These calculated values have been blurred a little, so none is exact

hexagonal BN, vacancy–H defect pair (V_{N}–H_{i}) | approximate DFT-HSE06 | binding energy (positive if they attract) (Fermi level at the valence band's top): 0.26 eV
α-Al2O3, Hf–N defect pair (Hf_{Al}–N_{O}) | approximate DFT-HSE06 | transition level below conduction band (0/-1): 0.25 eV
alpha-quartz SiO2, B–Zr defect pair (B_{Si}–Zr_{Si}) | approximate DFT-HSE06 | binding energy (positive if they attract) (between neutral defects): 0.21 eV
wurtzite GaN in P63mc, No. 186, Li–Mg defect pair (Li_{Ga}–Mg_{Ga}) | approximate DFT-HSE06 (remark: the host may rearrange around Li_Ga–Mg_Ga(+1)) | binding energy (positive if they attract) (Li_Ga(+1) + Mg_Ga(0) → Li_Ga–Mg_Ga(+1)): 1.28 eV
monoclinic HfO2 in P21/c, No. 14, diffusion of interstitial H, +1 charge state | approximate DFT-r2SCAN | migration barrier (within the (1 0 0) plane): 0.15 eV
monoclinic ZrO2 in P21/c, Cl on O's site next to Ge on Zr's site | approximate DFT-HSE06 | binding energy (positive if they attract) (Fermi level at mid-gap): 0.96 eV
monoclinic Ga2O3, Ge–Si defect pair (Ge_{Ga}–Si_{Ga}) | approximate DFT-HSE06 | binding energy (positive if they attract) (Fermi level at the conduction band's bottom): -0.26 eV
2H-WS2, Mo–O defect pair (Mo_{W}–O_{S}) | approximate DFT-HSE06 | binding energy (positive if they attract) (Fermi level at mid-gap): -0.2 eV
zinc-blende GaP, vacancy–H defect pair (V_{Ga}–H_{i}) | approximate DFT-HSE06 (remark: v_Ga can rearrange into a lower defect) | binding energy (positive if they attract) (v_Ga(-1) + H_i(+1) → v_Ga–H_i(0)): 2.05 eV
diamond cubic Si in Fd-3m, Zn on Si's site next to interstitial Li | approximate DFT-HSE06 (remark: at or just beyond a band edge in HSE06) | transition level above valence band (+1/0): 0.1 eV
4H-SiC in P63mc, C on Si's site next to P on Si's site | approximate DFT-HSE06 | binding energy (positive if they attract) (between neutral defects): 0.28 eV
zinc-blende ZnS in F-43m, No. 216, vacancy-assisted diffusion of substitutional In on Zn sites, -1 charge state | approximate DFT-HSE06 | migration barrier (in all three dimensions): 1.33 eV
wurtzite AlN in P63mc, No. 186, Sc–Y defect pair (Sc_{Al}–Y_{Al}) | approximate DFT-HSE06 | transition level above valence band (+1/0): 0.07 eV
α-SnO, O vacancy (V_{O}) | approximate DFT-HSE06 | transition level above valence band (+2/0): 0.1 eV
hexagonal La2O3 in P-3m1, No. 164, diffusion of interstitial Li, +1 charge state | approximate DFT-HSE06 (remark: The lowest form's or the saddle's largest moves, in the smaller cell and then in HSE06, add up to over 0.8 Å, so HSE06's value is less sure) | migration barrier (within the (0 0 1) plane): 0.11 eV
cubic Y2O3 in Ia-3, No. 206, Al–Hf defect pair (Al_{Y}–Hf_{Y}) | approximate DFT-HSE06 | binding energy (positive if they attract) (Al_Y(0) + Hf_Y(+1) → Al_Y–Hf_Y(+1)): -0.21 eV
cubic diamond (C), N–vacancy defect pair (N_{C}–V_{C}) | approximate DFT-HSE06 | binding energy (positive if they attract) (N_C(+1) + v_C(0) → N_C–v_C(+1)): 1.61 eV
alpha-quartz GeO2, Al–Y defect pair (Al_{Ge}–Y_{Ge}) | approximate DFT-HSE06 (remark: Al_Ge–Y_Ge can rearrange into a lower defect; Y_Ge can rearrange into a lower defect) | binding energy (positive if they attract) (Fermi level at the conduction band's bottom): -0.78 eV
zircon (ZrSiO4), vacancy–vacancy defect pair (V_{O}–V_{Si}) | approximate DFT-HSE06 (remark: v_O–v_Si can rearrange into a lower defect; v_Si can rearrange into a lower defect) | binding energy (positive if they attract) (Fermi level at mid-gap): 5.68 eV
bixbyite In2O3 in Ia-3, No. 206, diffusion of interstitial Cr, +3 charge state, unpaired electrons: 3 | approximate DFT-r2SCAN (remark: r2SCAN's barrier changed by -0.30 eV from the smaller supercell to the larger, so it may not be converged in the cell's size) | migration barrier (in all three dimensions): 1.98 eV
CuAu-I ordered In0.5Ga0.5As, S–vacancy defect pair (S_{As}–V_{Ga}), alloy with ordered site occupancy | approximate DFT-HSE06 (remark: S_As–v_Ga(0) may not be converged) | transition level above valence band (0/-1): 0.17 eV
cubic Sc2O3 in Ia-3, No. 206, F–H defect pair (F_{O}–H_{i}) | approximate DFT-HSE06 | binding energy (positive if they attract) (Fermi level at mid-gap): -0.02 eV
β-Si3N4 in P63/m, No. 176, B–Si defect pair (B_{Si}–Si_{N}) | approximate DFT-HSE06 (remark: B_Si–Si_N can rearrange into a lower defect) | transition level above valence band (+2/+1): 1.41 eV
tetragonal TiSrO3 in I4/mcm, No. 140, Na–Sc defect pair (Na_{Sr}–Sc_{Ti}) | approximate DFT-HSE06 (remark: sensitive to the host's soft mode; the perfect host can distort, which the reference lacks; the host may rearrange around Na_Sr–Sc_Ti(0)) | transition level below conduction band (0/-2): 2.66 eV